formula & space group & method & remark & result \\
\hline
ZrCr–a-HfO$_{2}$ interface & - & ML-r²SCAN & a learned potential made the glass & unrelaxed W$_{sep}$ 3.50 J/m² \\
PrGa$_{3}$B$_{4}$O$_{12}$ & C2/c & ML-r²SCAN & - & bulk modulus K 182 GPa \\